CoGe₂O₇Sr₂ [#2] by ML-r2SCAN+U → hole mass 17.7 m_e
TlI3 [Pnma] by ML-r2SCAN+rVV10 → hole mass 1.38 m_e
K2SrGeS4 [I-42m] by ML-r2SCAN+rVV10 → hole mass 1.63 m_e
Al₃BaNdO₇ [#35] by ML-r2SCAN → hole mass 6.2 m_e
K₃O₈S₂Tl [#164] by ML-r2SCAN → hole mass 3.16 m_e
Sn2SeTe [P21/m] by ML-r2SCAN+rVV10 → hole mass 0.249 m_e
C₁₉H₁₂O₂S₂ [#15] by ML-r2SCAN+rVV10 → hole mass 6.8 m_e
Ca2Ti4GaSiO13 [Cc] by ML-r2SCAN+U → hole mass 12.0 m_e
Cs₄F₁₅K₂O₃V₃ [#2] by ML-r2SCAN+rVV10 → hole mass 36 m_e
BaF₅La [#123] by ML-r2SCAN → hole mass 3.9 m_e
NaRb₃S₆Th₂ [#216] by ML-r2SCAN+rVV10 → hole mass 2.89 m_e
sodium zinc antimonide (NaZnSb) [#62] by ML-HSE06 with spin–orbit coupling → hole mass 0.259 m_e
Au₃FrS₂ [#164] by ML-r2SCAN+rVV10 → hole mass 0.64 m_e
CsK3Bi2O5 [Cm] by ML-r2SCAN → hole mass 8.6 m_e
C₁₃H₁₄ClNO₇S [#2] by ML-r2SCAN+rVV10 → hole mass 10.7 m_e
W2MoS6 [P-6m2] by ML-r2SCAN+rVV10 → hole mass 0.80 m_e
AsCuNi₂O₆ [#146] by ML-r2SCAN+U → hole mass 6.9 m_e
CaCo₂O₄ [#12] by ML-r2SCAN+U → hole mass 3.5 m_e
RhSbSe₃ [#12] by ML-r2SCAN+rVV10 → hole mass 0.71 m_e
Li2YH10N5 [Ima2] by ML-r2SCAN → hole mass 2.55 m_e
Ba2Mn(CO3)F5 [P21/c] by ML-r2SCAN+U → hole mass 12.9 m_e
GeO₈ThZr₂ [#5] by ML-r2SCAN → hole mass 3.18 m_e
CaGa₃O₄(OH)₃·H₂O [#4] by ML-r2SCAN → hole mass 11.9 m_e
LuS₂Tl [#58] by ML-r2SCAN+rVV10 → hole mass 0.45 m_e